Estimated by a model fitted to DFT

{"compound": "perovskite Ti3AlN(110)/cubic LaH2(110)", "method": "surrogate r2SCAN+rVV10", "work per unit area to separate the interface into two free surfaces [J m-2]": 2.43}
{"compound": "cubic Laves phase ZrW2(100)/cubic SrTe(100)", "method": "surrogate r2SCAN+rVV10", "remark": "this method failed a lab check: work of separation", "work per unit area to separate the interface into two free surfaces [J m-2]": 1.34}
{"compound": "Cmcm VB(010) on P-62m SrAs(10-10)", "method": "surrogate r2SCAN+rVV10", "remark": "this method failed a lab check: work of separation", "work per unit area to separate the interface into two free surfaces [J m-2]": 2.28}
{"compound": "hexagonal Sm(0001)/orthorhombic LaAsTe(101)", "method": "surrogate r2SCAN+rVV10", "remark": "this method failed a lab check: work of separation", "work per unit area to separate the interface into two free surfaces [J m-2]": 1.46}
{"compound": "tetragonal Nb5Se4(100)/orthorhombic NiSi(001)", "method": "surrogate r2SCAN+rVV10", "work per unit area to separate the interface into two free surfaces [J m-2]": 1.46}
{"compound": "tetragonal Sn(110)/hexagonal PtSn(10-11)", "method": "surrogate r2SCAN+rVV10", "work per unit area to separate the interface into two free surfaces [J m-2]": 2.2}
{"compound": "orthorhombic BaPd(010)/rhombohedral Bi2Te3(0001)", "method": "surrogate r2SCAN+rVV10", "remark": "this method failed a lab check: work of separation", "work per unit area to separate the interface into two free surfaces [J m-2]": 1.01}
{"compound": "monoclinic HfZrO4(001) [ferroelectric hafnia (100)]/tetragonal BaSe3(001)", "method": "surrogate r2SCAN+rVV10", "work per unit area to separate the interface into two free surfaces [J m-2]": 0.63}
{"compound": "hexagonal Pt2B(0001)/tetragonal CrO2(100)", "method": "surrogate r2SCAN+rVV10", "work per unit area to separate the interface into two free surfaces [J m-2]": 1.5}
{"compound": "cubic LuMg(100)/tetragonal Co2B(101)", "method": "surrogate r2SCAN+rVV10", "work per unit area to separate the interface into two free surfaces [J m-2]": 3.79}
{"compound": "hexagonal Ta2GaC(0001)/cubic Pd13Te3(111)", "method": "surrogate r2SCAN+rVV10", "work per unit area to separate the interface into two free surfaces [J m-2]": 4.35}
{"compound": "B2 ErMg(100)/hexagonal Ru(10-10)", "method": "surrogate r2SCAN+rVV10", "work per unit area to separate the interface into two free surfaces [J m-2]": 4.1}
{"compound": "orthorhombic GeAsSe(001)/orthorhombic MgTi2O5(110)", "method": "surrogate r2SCAN+rVV10", "work per unit area to separate the interface into two free surfaces [J m-2]": 0.33}
{"compound": "perovskite Ti3AlN(110)/tetragonal La2O2Te(103)", "method": "surrogate r2SCAN+rVV10", "remark": "this method failed a lab check: work of separation", "work per unit area to separate the interface into two free surfaces [J m-2]": 1.88}
{"compound": "tetragonal V8N(100)/orthorhombic GdAlO3(001)", "method": "surrogate r2SCAN+rVV10", "remark": "this method failed a lab check: work of separation", "work per unit area to separate the interface into two free surfaces [J m-2]": 2.72}
{"compound": "Ca-terminated CaTiO3(010) (orthorhombic perovskite type)–Pd(111) interface", "method": "surrogate r2SCAN+rVV10", "remark": "this method failed a lab check: a work of adhesion's change between two substrates", "reversible work per unit area to separate the interface into two free surfaces [J m-2]": 1.2}